## Li₂AgSnN₇ (Cm), temperature: 300
ML-r2SCAN meta-GGA results
lattice contribution to the thermal conductivity at 300 K (directional average, single isotope per element, r2SCAN + BTE): 2.65 W/(m·K)

## CaTi5O11 (Pnma), at 300 K
ML-r2SCAN+U results
lattice thermal conductivity κ_pure of isotopically pure material: 3.17 W/(m·K)